Rough figures, taken from calculations and perturbed at random

monoclinic HfO2 (P21/c), nearest-neighbor pair of Ti on the Hf site and Sc at a Hf site
functional: approximate HSE06
distance of the -2/-3 level below the conduction band: -0.3 eV